Surrogate-model predictions

At the surrogate r2SCAN+rVV10 level, Fm-3m ZrO2(110) on P3121 Te(10-10) shows an ideal work of separation of 0.5 J/m2. At the surrogate r2SCAN+rVV10 level, SrMoO4 (001) [I4_1/a] with a ZrIr3 (100) [Pm-3m] overlayer (remark: this method failed a lab check: work of separation) shows an ideal work of separation of 1.7 J/m2.